To the reader: each result here is what a machine-learned model estimates the named functional would give, not a calculation or measurement. Some random noise has been added.

The Eb (neutral defects, energy cost of separating the pair) that estimated DFT-HSE06 assigns to Al on Zn's site next to Sc on Zn's site in ZnTe (F-43m) is 0.82 eV.
Turning to a Mg_Si-Hᵢ pair in zinc blende GeSi (alloy with ordered site occupancy), the estimated DFT-HSE06 binding energy (positive if they attract) (between neutral defects) amounts to about 1.9 eV.
This section concerns hafnium at an interstitial site complexed with a boron atom occupying a silicon lattice site (Hf_i–B_Si) in β-silicon nitride (P6_3/m, no. 176), whose pairing energy (energy released on pairing) for neutral pair from neutral constituents in estimated DFT-HSE06 is about 5.2 eV.
In this work, the interfacial dopant segregation energy for the Cu_i defect where Ni₂Si meets Ge (111) (remark: an idealized interface) at the estimated DFT-r2SCAN level is -1.6 eV.
We report the estimated DFT-HSE06 binding energy of the complex for neutral defects (isolated defects minus complex) for Se on N's site next to interstitial Nb in h-BN (P63/mmc) as 0.6 eV.
The table lists the estimated r²SCAN+rVV10 interfacial work of separation for Sb (0001) on Sr-terminated cubic perovskite-structured SrMoO₃ (001) with 2.4 H atoms per square nanometre between them (remark: this method has passed no lab check, and failed one on pairs that react) as 0.8 J/m².
The predicted binding energy (positive if they attract) (between neutral defects) for a substitutional In impurity complexed with a substitutional Ag impurity in Si-I, using estimated DFT-HSE06, is 0.8 eV.
Evaluating the binding energy (positive if they attract) (between neutral defects) for Cl on Se's site next to Li on W's site in 2H-WSe2 (P63/mmc) with estimated DFT-HSE06 gives 2.0 eV.
The estimated r²SCAN+rVV10 result for the relaxed interfacial work of separation of the Rh (001)/monazite-structured LaPO₄ (010) interface after the addition of Al at 0.33 monolayer coverage (remark: this method failed a lab check: a work of adhesion's change between two substrates) is 1.0 J/m².
The estimated DFT-r2SCAN result for the segregation energy of one vanadium atom in an interstitial position at the plane of contact between Cu and Si (001) (remark: an idealized interface) is -1.5 eV.
Based on estimated DFT-HSE06, the E_bind (neutral pair from neutral constituents, positive means attraction) for interstitial O next to interstitial Zr in cubic Sc2O3 (Ia-3) is estimated at 6.2 eV.
The estimated DFT-r2SCAN prediction for the separation energy per unit area (after relaxation, impurity kept on the side that minimizes the energy) of an interface holding 4.9 atoms of B per square nanometre between Au (111) and rock salt-structured HfN (110) (remark: not checked against measurements) is about 2.7 J/m².
Our estimated DFT-r2SCAN estimate of the best-site segregation energy (interface minus semiconductor interior) for Ag at an interstitial site at the Si (111) face beneath a layer of Sn (white tin) (remark: an idealized interface) is -2.7 eV.
For the Au (001)/rock salt-structured TiN (001) interface with 7.5 atoms of Cl per square nanometre (remark: not checked against measurements), the estimated DFT-r2SCAN separation energy per unit area (after relaxation, impurity kept on the side that minimizes the energy) is about 0.2 J/m².
Checked the estimated DFT-HSE06 binding energy (separated minus paired, all defects neutral) for one Te atom in place of a host S atom with one Mn atom adsorbed on the sheet as its nearest neighbour in 1L WS₂ and got about 0.19 eV.
Our estimated r²SCAN+rVV10 estimate of the relaxed separation work (lower of the values for leaving the impurity on the film or on the substrate) for the Cu (111)-on-orthorhombic perovskite-structured LaGaO₃ (100) interface carrying 0.41 ML of Al (remark: this method failed a lab check: a work of adhesion's change between two substrates) is 2.0 J/m².
The estimated DFT-HSE06 binding energy (positive if they attract) (between neutral defects) for Nb_i-Cu_i in quartz-type germanium dioxide is 1.1 eV.
System: Ge-site La adjacent to Ge-site Ca in zinc-blende SiGe (long-range-ordered alloy); functional: estimated DFT-HSE06; binding energy (positive if they attract) (between neutral defects): 1.3 eV.
